Machine-learning estimates for materials that may not exist (not first-principles results).

ML-r²SCAN+rVV10 with HSE06 band edges run on monolayer MoTe2 on Ti3C2Cl2 (remark: this method failed a lab check) finished: electron barrier = 0.88 eV
ML-r²SCAN+rVV10 with HSE06 band edges run on monolayer WSSe (S side down) on VTe2 (remark: this method failed a lab check) finished: electron barrier = 0.84 eV
ML-r²SCAN+rVV10 with HSE06 band edges run on 1L-SnSe₂/Rh(111) (remark: this method failed a lab check) finished: electron barrier = 0.12 eV
ML-r²SCAN+rVV10 with HSE06 band edges run on 1L-MoS₂/Ti₃C₂Cl₂ (remark: this method failed a lab check) finished: electron barrier = 0.47 eV
ML-r²SCAN+rVV10 with HSE06 band edges run on 1L-PdS₂/NbS₂ (remark: this method failed a lab check) finished: electron barrier = 1.66 eV
ML-r²SCAN+rVV10 with HSE06 band edges run on 1L-MoTe₂/Sn(100) (remark: this method failed a lab check) finished: electron barrier = 0.56 eV
ML-r²SCAN+rVV10 with HSE06 band edges run on 1L-MoS₂/Cu(110) (remark: this method failed a lab check) finished: electron barrier = 0.49 eV
ML-r²SCAN+rVV10 with HSE06 band edges run on 1L-BiOBr/In(101) (remark: this method failed a lab check) finished: electron barrier = -0.40 eV
ML-r²SCAN+rVV10 with HSE06 band edges run on 1L-GeS/Mo(111) (remark: this method failed a lab check) finished: electron barrier = 1.08 eV
ML-r²SCAN+rVV10 with HSE06 band edges run on 1L-SnS/WSi₂(110) (remark: this method failed a lab check) finished: electron barrier = 0.79 eV
ML-r²SCAN+rVV10 with HSE06 band edges run on monolayer BiOI on Cr(110) (remark: this method failed a lab check) finished: electron barrier = -0.63 eV
ML-r²SCAN+rVV10 with HSE06 band edges run on 1L-WSi₂N₄/Au(111) (remark: this method failed a lab check) finished: electron barrier = 1.56 eV